Estimates from a network trained on simulations for possibly hypothetical materials.

Sb(0001) on SrHfO3(001) (orthorhombic perovskite structure) by ML-r²SCAN+rVV10 (remark: this method failed a lab check) -> separation work 0.42 J m-2
K(110) on SnO2(100) (rutile structure) by ML-r²SCAN+rVV10 (remark: this method failed a lab check) -> separation work 1.31 J m-2
Cd(0001) deposited on SrF2(111) by ML-r²SCAN+rVV10 (remark: this method failed a lab check) -> separation work 0.35 J m-2
NiAl(110) on HfN(110) (rock salt structure) by ML-r²SCAN+rVV10 (remark: this method failed a lab check) -> separation work 3.10 J m-2
Ca(111) deposited on MoSi-terminated Mo3Si(001) by ML-r²SCAN+rVV10 (remark: this method failed a lab check) -> separation work 2.27 J m-2
Tl(0001) deposited on Li3PO4(110) by ML-r²SCAN+rVV10 (remark: this method failed a lab check) -> separation work 0.29 J m-2
In(101) deposited on HfC(001) by ML-r²SCAN+rVV10 (remark: this method failed a lab check) -> separation work 1.56 J m-2
Co(0001) on HfO2(111) (baddeleyite structure) by ML-r²SCAN+rVV10 (remark: this method failed a lab check) -> separation work 1.36 J m-2
Co(0001) deposited on NiSi2(110) by ML-r²SCAN+rVV10 (remark: this method failed a lab check) -> separation work 3.84 J m-2
Co(0001) deposited on WC-terminated W2C(110) by ML-r²SCAN+rVV10 (remark: this method failed a lab check) -> separation work 4.29 J m-2
Pt(111) on Al-ended Ti2AlC(0001) (211 MAX structure) by ML-r²SCAN+rVV10 (remark: this method failed a lab check) -> separation work 4.85 J m-2
NiAl(110) deposited on Ti2N(111) by ML-r²SCAN+rVV10 (remark: this method failed a lab check) -> separation work 2.71 J m-2
W(110) deposited on C-terminated MoC(0001) by ML-r²SCAN+rVV10 (remark: this method failed a lab check) -> separation work 6.59 J m-2
Ni(111) deposited on Ti-terminated Ti5Si3(10−11) by ML-r²SCAN+rVV10 (remark: this method failed a lab check) -> separation work 4.28 J m-2
Pt3Sn(111) deposited on corundum-structured Al2O3(11−20) by ML-r²SCAN+rVV10 (remark: this method failed a lab check) -> separation work 1.10 J m-2
Ga(010) on PtSi(011) (MnP structure) by ML-r²SCAN+rVV10 (remark: this method failed a lab check) -> separation work 2.07 J m-2
Ir(001) deposited on AlPO4(10−12) by ML-r²SCAN+rVV10 (remark: this method failed a lab check) -> separation work 0.91 J m-2
Zn(0001) on C(110) (diamond structure) by ML-r²SCAN+rVV10 (remark: this method failed a lab check) -> separation work 2.42 J m-2
Co(0001) deposited on TaN-terminated Ta2N(−12−11) by ML-r²SCAN+rVV10 (remark: this method failed a lab check) -> separation work 4.24 J m-2
Pd(111) deposited on TiC(110) by ML-r²SCAN+rVV10 (remark: this method failed a lab check) -> separation work 4.56 J m-2
CoAl(110) deposited on TaB(101) by ML-r²SCAN+rVV10 (remark: this method failed a lab check) -> separation work 4.01 J m-2
Al(111) deposited on KTaO3(110) by ML-r²SCAN+rVV10 (remark: this method failed a lab check) -> separation work 0.98 J m-2
Mo(110) deposited on HfSiO4(100) by ML-r²SCAN+rVV10 (remark: this method failed a lab check) -> separation work 1.38 J m-2
Sn(100) deposited on PtSi(111) by ML-r²SCAN+rVV10 (remark: this method failed a lab check) -> separation work 1.62 J m-2